Surrogate-model predictions for real and hypothetical materials (not calculations)

hexagonal yttrium tribromide [P6₃/m], (213̄0) facet, from the bulk band edges | ML-r²SCAN+rVV10 | ionization potential: 7.5 eV
monoclinic rubidium lithium gold fluoride Rb₂LiAu₃F₁₂ [Cc] | ML-DFT-r2SCAN | CBM effective mass: 11 m_0
amorphous Ge–Sb–Se (15 at.% Ge, 43 at.% Sb and 42 at.% Se) | ML-r²SCAN+rVV10 (remark: a learned potential made the glass) | formation energy relative to the pure elements: -0.1 eV/atom
rhombohedral ordered La₂Sn₀.₅Si₀.₅ [R3m] | ML-DFT-r2SCAN | resistivity ρ at 300 K: 166 micro-ohm cm
triclinic LaAsS₄ [P1̄], for T = 300 K | ML-r²SCAN+rVV10 | κL (isotopically pure): 1.5 W m⁻¹ K⁻¹
tetragonal yttrium germanide Y₃Ge₂ [P4/mbm], (311) facet | ML-RPBE | DFT-RPBE adsorption energy E_ads of H: -1.0 eV
tetragonal palladium aluminum sulfide PdAl₂S₄ [P4₁2₁2] | ML-DFT-HSE06 | predicted band gap: 2.2 eV
orthorhombic intermetallic TiPd₈ [Fdd2], V_Ti (q = 0) center, in the titanium-rich limit | ML-DFT-r2SCAN | defect formation enthalpy ΔHf: 4.2 eV
orthorhombic EuSbO₂I [Cmcm] | ML-DFT-HSE06 | predicted band gap: 2.2 eV
amorphous strontium yttrium tantalum oxynitride (Sr₀.₅₇Y₀.₂₂Ta₀.₂₁O₀.₈₃₅N₀.₃₉₃) | ML-r²SCAN+rVV10 (remark: a learned potential made the glass) | formation energy relative to the pure elements: -2.7 eV/atom
amorphous Nb49Ti30Hf21 oxide | ML-r²SCAN with HSE06's shift (remark: a learned potential made the glass; this method failed a lab check) | predicted E_Tauc: 4.2 eV
amorphous zirconium yttrium hafnium oxynitride (Zr₀.₄₄Y₀.₄₁Hf₀.₁₅O₀.₉₁₆N₀.₅₈₆) | ML-r²SCAN with HSE06's shift (remark: a learned potential made the glass; this method failed a lab check) | predicted E_Tauc: 3.3 eV
amorphous aluminum zirconium oxynitride (Al₀.₅₄Zr₀.₄₆O₁.₀₃₄N₀.₄₆₄) | ML-r²SCAN with HSE06's shift (remark: a learned potential made the glass; this method failed a lab check) | predicted E_Tauc: 3.8 eV
P63/mmc BN(0001) on Pmc21 InGaN2(010) [wurtzite (10-10)], fit 2 | ML-r²SCAN+rVV10 with HSE06 band edges | ΔEv (BN relative to InGaN₂): -0.7 eV
orthorhombic intermetallic Li₅Mn₅Au₈ [Pnma], (001) facet | ML-DFT-r2SCAN | workfunction: 3.8 eV
orthorhombic intermetallic Mn₂PdTi₃ [Pmc2₁] | ML-DFT-r2SCAN | formation enthalpy: -0.3 eV/atom